crystal  space group  case  method  remark  transition level above valence band (+1/0) [eV]
GaTaO4  P2/c  V on Ta's site  ML-r2SCAN with HSE06 band edges  further charges may be stable  1.02
InAs  F-43m  As vacancy  ML-r2SCAN+rVV10 with HSE06 band edges  further charges may be stable  0.40
lanthanum niobate  P2/c  interstitial hydrogen  ML-DD-RSH-CAM  further charges may be stable  4.66
Ag3PS4  Pmn21  N on S's site  ML-r2SCAN with HSE06 band edges  further charges may be stable  0.03
Cu3GeO5  I4/mcm  interstitial copper  ML-r2SCAN with HSE06 band edges  further charges may be stable  2.46
calcium fluoride  Fm-3m  promethium dopant on a calcium site  ML-r2SCAN with HSE06 band edges  further charges may be stable; 4f levels left out  8.26
Na2Al2O(BO3)2  P-31c  interstitial H  ML-DD-RSH-CAM  further charges may be stable  6.53
orthorhombic silver indium sulfide  -  interstitial sulfur  ML-HSE06 hybrid DFT  further charges may be stable  0.38
distrontium silicide  Pnma  phosphorus dopant on a silicon site  ML-r2SCAN with HSE06 band edges  further charges may be stable  0.80
Ge23SiO48  C2  vacant oxygen site  ML-HSE06 hybrid DFT  further charges may be stable  2.01
Cd4BeS5  I-4  vanadium dopant on a cadmium site  ML-HSE06 hybrid DFT  further charges may be stable  1.80
Sm2W3O12  Pbcn  interstitial hydrogen  ML-HSE06 hybrid DFT  further charges may be stable; 4f levels left out  4.32
Mg3CdSe4  P-43m  vacant selenium site  ML-DD-RSH-CAM  further charges may be stable  2.24
RbEuPS4  P21/m  phosphorus on the rubidium site  ML-r2SCAN+rVV10 with HSE06 band edges  further charges may be stable  0.65
Te2PtWO10  Pmm2  Mo on W's site  ML-r2SCAN with HSE06 band edges  further charges may be stable  0.53
cation-ordered rock-salt lithium orthoniobate  -  bromine dopant on an oxygen site  ML-r2SCAN with HSE06 band edges  further charges may be stable  4.39